ZnPd3Ti2 (P-3, no. 147) / ML-r2SCAN / volume 15 Å³ per atom
CrCl3 (chromic chloride) (Cmmm, no. 65), (010) face / ML-r2SCAN+U / predicted gap at face 2.4 eV
Au4MoPd4 (I4/mmm, no. 139) / ML-r2SCAN / interband ε2 (2 eV) 27
CrScTl2S4 (R-3m, no. 166) / ML-r2SCAN+rVV10 / predicted least direct gap 1.4 eV